Machine-learning estimates, not calculations

Q: What does ML-predicted HSE06 give for a C–Be defect pair (C(S)–Be(Mo)) in 2H-moly disulfide?
A: The association energy (neutral pair from neutral constituents, positive means attraction) is 1.4 eV.

Q: What does ML-estimated HSE06 give for a H–Be defect pair (H(i)–Be(Zn)) in zincite (zinc monoxide)?
A: The association energy (Fermi level in the middle of the gap, positive means attraction) is 0.42 eV.